Machine-learning estimates, not calculations

| Formula | Symmetry | System | Method | Remark | Result |
|---|---|---|---|---|---|
| 4H-silicon carbide | - | vacancy-mediated zirconium diffusion on the carbon sublattice, charge state 0 | surrogate r²SCAN | - | migration barrier 4.96 eV |
| alpha-aluminum oxide | - | silicon at the aluminum position neighboring nickel at an interstitial site (Si_Al–Ni_i) | ML-predicted HSE06 | shallow levels aren't counted | trap level Et − Ev (+3/+2) 2.35 eV |
| alpha-gallium(III) nitride | - | lithium at the gallium position neighboring sodium at the gallium position (LiGa–NaGa) | estimated HSE06 | shallow levels aren't counted | trap depth Ec − Et (-3/-4) 0.44 eV |
| baddeleyite (zirconium dioxide) | - | indium at the zirconium position neighboring lutetium at the zirconium position (InZr–LuZr) | surrogate HSE06 | - | binding energy for In_Zr× + Lu_Zr× ⇌ (In_Zr–Lu_Zr)× (> 0 is attractive) 1.11 eV |
| HfZrO4 | Pc | Li on Hf's site next to Mn on Zr's site, an ordered alloy | estimated HSE06 | shallow levels aren't counted | trap level Et − Ev (-1/-2) 1.74 eV |
| wurtzite aluminum nitride | P63mc | iron at the aluminum position neighboring a native aluminum interstitial (Fe_Al–Al_i) | ML-HSE06 | - | binding energy for Fe_Al× + Al_i••• ⇌ (Fe_Al–Al_i)••• (> 0 is attractive) 0.66 eV |
| diamond cubic silicon | Fd-3m | cobalt at an interstitial site neighboring fluorine at an interstitial site (Co_i–F_i) | estimated HSE06 | - | binding energy for p-type limit, EF = Ev (> 0 is attractive) -0.14 eV |
| ferroelectric orthorhombic hafnia | - | potassium at the hafnium position neighboring a native oxygen interstitial (K_Hf–O_i) | ML-predicted HSE06 | - | binding energy for K_Hf• + O_i× ⇌ (K_Hf–O_i)• (> 0 is attractive) 1.75 eV |